amorphous Sc<sub>0.58</sub>Ti<sub>0.42</sub>O<sub>1.71</sub> by ML-r²SCAN (remark: a learned potential made the glass) → formation energy per atom -3.16 eV atom⁻¹
ZnO [P63mc], Ru on Zn's site, in the growth that favours it most by ML-r2SCAN with HSE06 band edges (remark: further charges may be stable) → defect formation energy at mid-gap 0.98 eV